1. LaTi4Se8 in R-3m: ML-r2SCAN, quasi-harmonic to first order αV/3 at 300 K (r2SCAN) 13.3 ppm/°C
2. hexagonal Zr₆Al₂P(112̄0) surface in P6̄2m, hexagonal: an ML model of the study of adsorption in HSE06+D4 (starting from r2SCAN's structures) adsorption energy of hydrogen from HSE06 with the D4 dispersion correction -1.45 eV
3. monoclinic Mg₂NiCoN₂ in C2/m, monoclinic: ML-r2SCAN heat of formation -0.43 eV per atom
4. tetragonal NiSc₄N₃ in P4mm, tetragonal: ML-r2SCAN plasma frequency 3.25 eV
5. amorphous 43TeO₂·33SiO₂·24ZrO₂: ML-r2SCAN+rVV10 (remark: a learned potential made the glass) mass density 4.41 g cm⁻³
6. Co4InSe8 in Cmcm, neutral Se vacancy, Se-rich: ML-r2SCAN+rVV10 formation enthalpy 1.77 eV
7. Rb3Na2In4I9 in Imm2: ML-r2SCAN optical dielectric constant calculated with r2SCAN 4.65
8. monoclinic Ge₂₆O₃H₂₁ in Pm, monoclinic: ML-r2SCAN predicted bandgap 0.51 eV
9. cubic MgRhIrGe in F4̄3m, cubic: ML-r2SCAN plasma frequency 4.21 eV
10. monoclinic Ba₂Zn₃Sb₂As₂Pt in P2₁/m, monoclinic: ML-r2SCAN heat of formation -0.75 eV per atom
11. a-Si₀.₅Al₀.₅O₁.₁₈₇N₀.₃₇₅: an ML model of a learned potential mass density 2.73 g cm⁻³
12. Cd3CuO4 in Pmn21, interstitial Cd: ML-HSE06 (remark: further charges may be stable) charge-state transition level (+1/0) referenced to the VBM 1.16 eV
13. triclinic Na₃In₂GaO₆ in P1, triclinic: ML-r2SCAN and HSE06 static k value 9.8
14. Pd₃B/diamond (110) interface: ML-r2SCAN with HSE06 band edges (remark: this method failed a lab check) Schottky barrier to the conduction band 4.18 eV
15. Cd (0001)/La₂SiO₅ (100): ML-r2SCAN+rVV10 (remark: this method failed a lab check) work of separation W_sep 0.71 J/m2
16. rhombohedral NaCa₃SbO₆ in R3̄c, rhombohedral: ML-HSE06 electronic dielectric constant 3.26
17. monoclinic Ba₁₆AsP₇O₂₄N₈ in Cm, monoclinic: ML-r2SCAN valence-band hole effective mass 7.4 m0
18. CuInAlTe4 in Pmma: ML-r2SCAN+rVV10 predicted bandgap 0.00 eV
19. junction between β-AlGa₀.₅Sc₀.₅La₃ and β-Ga₀.₇₅Al₁.₂₅O₃, pseudomorphic on β-Bi₂O₃(001): an ML model of a dielectric-dependent hybrid + spin-orbit coupling (remark: this method failed a lab check) electron barrier from β-AlSc₀.₅Ga₀.₅La₃ into β-Al₁.₂₅Ga₀.₇₅O₃ 0.34 eV
20. SrHfS3 in P21/m, (001) surface, from the bulk band edges: ML-HSE06 VBM depth below vacuum 5.89 eV
21. cubic La₃Cu₃Bi₄(100) surface in I4̄3d, cubic, from the bulk band edges: ML-HSE06 VBM depth below vacuum 3.85 eV
22. H in Cu at 750 K: ML-r2SCAN GB segregation free energy -0.20 eV
23. Pb₃Bi/amorphous ZrO₂ interface: ML-r2SCAN (remark: a learned potential made the glass; this method failed a lab check) effective workfunction Φ_eff 4.17 eV
24. junction between Ge₀.₄₃₇₅Si₀.₅₆₂₅ and Sn₀.₀₆₂₅Si₀.₉₃₇₅, pseudomorphic on Si₀.₅Ge₀.₅(001): ML-HSE06 + spin-orbit coupling (remark: this method failed a lab check) electron barrier from Si₀.₅₆₂₅Ge₀.₄₃₇₅ into Si₀.₉₃₇₅Sn₀.₀₆₂₅ -0.25 eV